Output of a DFT surrogate for possibly hypothetical materials.

Sr₄ZrSn₅O₁₆ in Cm, diffusion of interstitial Zr, ion charge: 2, path: the easiest | ML-HSE06 on a learned potential's paths | migration energy barrier: 1.82 eV
LiCdB9O15 in R3c | ML-r2SCAN meta-GGA | predicted VBM–CBM gap: 5.45 eV
CoAl(110) bonded to BaO-terminated BaTiO₃(001) (cubic perovskite type) | ML-r2SCAN+rVV10 (remark: this method failed a lab check) | reversible work per unit area to separate the interface into two free surfaces: 0.66 J m-2
Hf₃GeO in Cmcm, neutral Hf vacancy defect (VHf), under hafnium-rich conditions | ML-r2SCAN meta-GGA | E_form: 1.97 eV
SrHg2O3 in Immm | ML-r2SCAN meta-GGA | rigidity modulus: 22.9 GPa
glassy GeSeS (atomic ratio Ge:Se:S = 48:28:24) | ML-r2SCAN+rVV10 (remark: a learned potential made the glass) | ΔE_form: -0.15 eV atom⁻¹
CaTmTa₂Rh₂ in R3 | ML-r2SCAN meta-GGA | plasma frequency: 2.75 eV
Al5Ga2Ni2Au5 in R-3m | ML-r2SCAN meta-GGA | plasma frequency: 6.15 eV